Machine-learning estimates, not calculations

Q: What does ML-HSE06 give for Y on Hf's site next to interstitial Co in monoclinic HfO2 in P21/c?
A: The binding energy (attraction positive) for Y_Hf(-1) + Co_i(+1) → Y_Hf–Co_i(0) is 0.42 eV.